Throughout this document, values are a machine-learned model's estimates of what the named functional would produce, not calculations or measurements. Some random noise has been added.

The ML-predicted r2SCAN+rVV10 relaxed film-substrate work of separation for Mo(110) on Y2Si2O7(110) (thortveitite structure) with 10.1 P atoms per square nanometre where the two meet (remark: this method failed a lab check: a work of adhesion's change between two substrates) is about 0.7 J/m2.
The ML-predicted r2SCAN+rVV10 data give the work of adhesion (energy per area to part the interface into relaxed surfaces, leaving the impurity where the energy is lower) for Sn(100) on ZrN(110) (rock salt structure) with 7.9 atoms/nm² of F between them (remark: this method has passed no lab check, and failed one on pairs that react) as 0.43 J/m².
Note that the ML-predicted r2SCAN+rVV10 work of adhesion (energy per area to part the interface into relaxed surfaces, leaving the impurity where the energy is lower) for the W(110)/Mn5Si3-type Ti5Si3(10-10) stack with 7.3 atoms of Zr per square nanometre between the layers (remark: this method has passed no lab check, and failed one on pairs that react) is about 3.13 J/m2.
Method: ML-predicted r2SCAN+rVV10; property: relaxed separation work (lower of the values for leaving the impurity on the film or on the substrate); structure: HfGeO4(001) (scheelite structure) covered first with S at a dose of 5.1e14 cm^-2 and then with Au(001) (remark: this method failed a lab check: a work of adhesion's change between two substrates); value: 0.5 J/m2.
In the ML-predicted r2SCAN description of Rh(111) on KTaO3(110) (cubic perovskite structure) with 0.55 ML of Cl between them (remark: not checked against measurements), the work of adhesion (energy per area to part the interface into relaxed surfaces, leaving the impurity where the energy is lower) is 0.2 J/m2.
Within the ML-predicted r2SCAN+rVV10 approximation, the relaxed separation energy per unit area for Pt(001) in contact with delafossite-type PtCoO2(11-20) across an interface containing an amount of Ti equivalent to 0.82 ML (remark: this method has passed no lab check, and failed one on pairs that react) takes the value 4.77 J/m².
Entry for the Y(0001)-on-MoN(10-10) (δ-MoN structure) interface carrying N at an areal density of 7.8 nm^-2 (remark: this method has passed no lab check, and failed one on pairs that react): ML-predicted r2SCAN+rVV10 relaxed work of separation (impurity left on the energetically preferred surface) = 1.0 J/m2.
Our ML-predicted r2SCAN estimate of the relaxed work of separation (impurity left on the energetically preferred surface) for the Au(001)/baddeleyite-type HfO2(111) junction incorporating 13.3 Ti atoms per square nanometre (remark: not checked against measurements) is 1.8 J/m².
Entry for an overlayer of Ti(0001) on β-YF3-type YF3(001) with C impurities at 8.0e14 cm⁻² at the buried interface (remark: this method failed a lab check: a work of adhesion's change between two substrates): ML-predicted r2SCAN+rVV10 relaxed separation work = about 1.7 J/m².
